Estimated by a model fitted to DFT

Within ML-predicted r²SCAN+rVV10, K$_3$As(0001) on MgTe$_2$(100) is found to have a work of separation of 0.65 J/m².
Within ML-predicted r²SCAN+rVV10, Hf$_5$Al$_3$N(10-11) on Ti$_3$AlN(110) is found to have a work of separation of 3.86 J/m².
Pd(110) on LiC(011) was studied in ML-predicted r²SCAN+rVV10 (remark: this method failed a lab check: work of separation), where its work of separation equals 2.01 J/m².
Within ML-predicted r²SCAN+rVV10, LaZn(110) on HfMo$_2$(111) is found to have a work of separation of 3.47 J/m².
Ru$_5$Si$_3$(010) on NdOCl(001) was studied in ML-predicted r²SCAN+rVV10 (remark: this method failed a lab check: work of separation), where its work of separation equals 0.59 J/m².
Within ML-predicted r²SCAN+rVV10, I41/amd Zr9S2(101) on Fm-3m Al(111) is found to have a work of separation of 3.08 J/m².
Within ML-predicted r²SCAN+rVV10, P43212 ZnP2(001) on P63mc ZnO(10-10) is found to have a work of separation of 1.4 J/m².
Fd-3m TiW(110) [bcc (110)] on Pm-3m FeCo(110) was studied in ML-predicted r²SCAN+rVV10, where its work of separation equals 5.43 J/m².
Within ML-predicted r²SCAN+rVV10, WSi$_2$(001) on Zr(10-11) is found to have a work of separation of 4.22 J/m².
Within ML-predicted r²SCAN+rVV10, TiNiSn(110) on Li$_2$CeP$_2$(0001) is found to have a work of separation of 1.32 J/m².
Sn(100) on LaTaO$_4$(100) was studied in ML-predicted r²SCAN+rVV10 (remark: this method failed a lab check: work of separation), where its work of separation equals 0.5 J/m².
TbTe(100) on YPd$_3$(100) was studied in ML-predicted r²SCAN+rVV10, where its work of separation equals 2.24 J/m².
Within ML-predicted r²SCAN+rVV10, CuAu$_3$(100) on rhombohedral MoS$_2$(0001) (remark: this method failed a lab check: work of separation) is found to have a work of separation of 0.99 J/m².
ZrGe$_2$(010) on SnO(001) was studied in ML-predicted r²SCAN+rVV10 (remark: this method failed a lab check: work of separation), where its work of separation equals 1.39 J/m².
Mo$_5$Si$_3$(110) on Li(110) was studied in ML-predicted r²SCAN+rVV10, where its work of separation equals 2.32 J/m².
LaBi(100) on HoAs(100) was studied in ML-predicted r²SCAN+rVV10, where its work of separation equals 0.84 J/m².